Properties predicted by machine learning for materials that may not exist (not first-principles results).

With ML-r2SCAN+rVV10, we obtain for 48SiO2–28SrO–24ZrO2 glass (mol%) (remark: a learned potential made the glass) an E of 74 GPa. With ML-r2SCAN meta-GGA, we obtain for amorphous Si8Ti53Ga39 (remark: a learned potential made the glass) a zero-frequency dielectric constant of 17.1. With an ML model of a dielectric-dependent hybrid + spin-orbit coupling, we obtain for the Pb0.5Sr0.5TiO3–KNbO3 heterointerface on Ba0.5Sr0.5Sn0.25Ti0.75O3(001) (remark: this method failed a lab check) a CBM of KNbO3 relative to Sr0.5Pb0.5TiO3 of -0.60 eV. Calculations on Fe9As2Pt7 [Fd-3m] with ML-r2SCAN meta-GGA yield a predicted band gap Eg of 0.00 eV. Calculations on a (010)-oriented Mg2ZrS4 surface [Cmmm] with ML-r2SCAN+rVV10 yield a surface formation energy of 0.53 J/m^2. With ML-r2SCAN+rVV10, we obtain for Cr2AlC(0001) on top of BaAg5(10-10), lattice match 3 (remark: this method failed a lab check) a separation work of 2.80 J/m^2. With ML-r2SCAN meta-GGA, we obtain for 87SiO2–9Al2O3–4Y2O3 glass (mol%) (remark: a learned potential made the glass) an energy of formation of -2.99 eV per atom. Calculations on In2AlP3 [I-4m2] (300 K) with ML-r2SCAN meta-GGA yield a monoisotopic lattice thermal conductivity of 35 W/(m·K).